Mg₂Cr₂S₅ (space group P2/m, No. 10) | ML-DFT-r2SCAN | electronic part of the relative permittivity at the r²SCAN level 7.41
NaInO2 (space group P63/mmc) | ML-DFT-HSE06 | high-frequency dielectric constant ε_∞ 3.42
Al₂CS (space group P4̄m2, No. 115) | ML-DFT-r2SCAN | high-frequency dielectric constant ε_∞ 6.58
K2S2O6 (space group P321) | ML-r²SCAN and r²SCAN+rVV10 | high-frequency dielectric constant ε_∞ 2.24
Si₆₅Hg₇GeN₄ (space group P1̄, No. 2) | ML-r²SCANh | high-frequency dielectric constant ε_∞ 12.2
TlFe(SO₄)(OH) (space group P2₁/m, No. 11) | ML-r²SCAN+rVV10 and HSE06 | high-frequency dielectric constant ε_∞ 3.17
Ba₃Na₄SrAl₄F₂₄ (space group P2₁/c, No. 14) | ML-HSE06, on the structure from r²SCAN+U | high-frequency dielectric constant ε_∞ 2.06
La₃YSc₄O₁₂ (space group P1̄, No. 2) | ML-HSEsol | high-frequency dielectric constant ε_∞ 4.24
Mg₃Ta₆Si₄O₂₆ (space group P6̄2m, No. 189) | ML-DFT-HSE06 | high-frequency dielectric constant ε_∞ 3.62
CsK₂CuS₂ (space group Pnnm, No. 58) | ML-DFT-HSE06 | high-frequency dielectric constant ε_∞ 3.23
Ag₂SiF₆ (space group P3̄m1, No. 164) | ML-DFT-HSE06 | high-frequency dielectric constant ε_∞ 2.36
CaMgMn₂Nb₂N₆ (space group Cmcm, No. 63) | ML-DFT-r2SCAN | electronic part of the relative permittivity at the r²SCAN level 11.3
Na3LaAc2Te6 (space group Pm-3m) | ML-DFT-r2SCAN | electronic part of the relative permittivity at the r²SCAN level 6.33
Mg4As2O9 (space group P-3c1) | ML-DFT-HSE06 | high-frequency dielectric constant ε_∞ 3.18
Rb₂Sn₅As₆ (space group I4̄3m, No. 217) | ML-DFT-r2SCAN | electronic part of the relative permittivity at the r²SCAN level 11.6
CdBeGe₂P₄ (space group I4̄, No. 82) | ML-DFT-r2SCAN | electronic part of the relative permittivity at the r²SCAN level 10.4
HfVPS₃O₃ (space group P2₁, No. 4) | ML-r²SCAN+U and HSE06 | high-frequency dielectric constant ε_∞ 4.65
Ca₂Ta₄VO₁₃ (space group Fmm2, No. 42) | ML-DFT-r2SCAN | high-frequency dielectric constant ε_∞ 5.22
Ag6Rh3Au5Se4S6 (space group P21/c) | ML-DFT-HSE06 | high-frequency dielectric constant ε_∞ 10.3
Ba₆TeSe₃S₂ (space group C2/m, No. 12) | ML-DFT-HSE06 | high-frequency dielectric constant ε_∞ 4.72
CaMgZnP₂ (space group P3m1, No. 156) | ML-DFT-HSE06 | high-frequency dielectric constant ε_∞ 8.2
Sc₂Sn₂O₇ (space group C2/c, No. 15) | ML-DFT-r2SCAN | electronic part of the relative permittivity at the r²SCAN level 3.74
Rb₂TaTe₃ (space group P1̄, No. 2) | ML-DFT-r2SCAN | high-frequency dielectric constant ε_∞ 4.74
RbTaNb2O8 (space group C2/c) | ML-DFT-r2SCAN | electronic part of the relative permittivity at the r²SCAN level 4.36
Ba₆Mg₃TiB₄O₁₇ (space group C222₁, No. 20) | ML-DFT-r2SCAN | electronic part of the relative permittivity at the r²SCAN level 3.49
Ba2BiAlTe5 (space group Cmc21) | ML-DFT-r2SCAN | high-frequency dielectric constant ε_∞ 8.4
Mo₂Se₃S (space group P6̄m2, No. 187) | ML-DFT-HSE06 | high-frequency dielectric constant ε_∞ 12.3
Ba₃V₂O₈ (space group Pm, No. 6) | ML-DFT-HSE06 | high-frequency dielectric constant ε_∞ 3.39
Ga2AlAs3 (space group I-4m2) | ML-DFT-HSE06 | high-frequency dielectric constant ε_∞ 9.8
TlVF4 (space group C2/c) | ML-r²SCAN+U and HSE06 | high-frequency dielectric constant ε_∞ 2.86
Na₃Cu₂F₇ (space group I4/mmm, No. 139) | ML-r²SCAN+U and HSE06 | high-frequency dielectric constant ε_∞ 2.18
Al₄InAg₄Te₆Se₃ (space group P1̄, No. 2) | ML-DFT-HSE06 | high-frequency dielectric constant ε_∞ 7.11